Surrogate-model predictions

[estimated r2SCAN+rVV10] P-6m2 MoC(10-10) on I4/mmm SnF4(001) (remark: this method failed a lab check: work of separation): ideal work of separation = 0.36 J/m2
[estimated r2SCAN+rVV10] tetragonal YSi2(001) with a Co2MnGe(110) overlayer: ideal work of separation = 3.46 J/m2
[estimated r2SCAN+rVV10] Ag(100) with an In(101) overlayer: ideal work of separation = 1.69 J/m2
[estimated r2SCAN+rVV10] Pm-3m RuAl(110) on Pm-3m YAg(110): ideal work of separation = 3.28 J/m2
[estimated r2SCAN+rVV10] Cu2SiSe3(010) with a cubic GaN(110) overlayer: ideal work of separation = 1.17 J/m2
[estimated r2SCAN+rVV10] P4/mmm TiAlN2(001) [rock salt (100)] on R-3c Ti2O3(11-20): ideal work of separation = 2.71 J/m2
[estimated r2SCAN+rVV10] BaH2(100) with an Ag(100) overlayer (remark: this method failed a lab check: work of separation): ideal work of separation = 1.11 J/m2
[estimated r2SCAN+rVV10] SrMg(110) with a FeNi3(111) overlayer: ideal work of separation = 2.43 J/m2
[estimated r2SCAN+rVV10] CoAl(110) on lithiophosphate-type Li3PO4(010) (remark: this method failed a lab check: a work of adhesion's change between two substrates): ideal work of separation = 0.52 J/m2
[estimated r2SCAN+rVV10] TiAlN2(001) [rock salt (100)] with a Mo2N(001) overlayer: ideal work of separation = 4.35 J/m2
[estimated r2SCAN+rVV10] PdGa(110) with a NbGe2(10-10) overlayer: ideal work of separation = 3.19 J/m2
[estimated r2SCAN+rVV10] GeS(100) with a CoSi(110) overlayer (remark: this method failed a lab check: work of separation): ideal work of separation = 0.86 J/m2